Machine-learning estimates, not calculations

Q: What does ML-predicted HSE06 give for interstitial Br diffusion in La2O3 (space group P-3m1) (hexagonal, charge +1)?
A: The migration energy is 1.06 eV.

Task: estimate the ML-estimated r2SCAN result for Na(i)^+1 in LiTaO3 (rhombohedral).
Answer: hopping barrier for long-range diffusion 1.32 eV

Task: estimate the surrogate HSE06 result for antimony substituting for silicon beside substitutional cadmium on the silicon sublattice in beta-Si3N4 (space group P63/m).
Answer: complex binding energy for total charge -3 -0.64 eV

Task: estimate the ML-estimated HSE06 result for Sr on Ti's site next to interstitial vanadium (V, which isn't a vacancy) in anatase TiO2 (space group I41/amd) (remark: shallow levels aren't counted).
Answer: (+3/+1) level relative to the valence band maximum 1.08 eV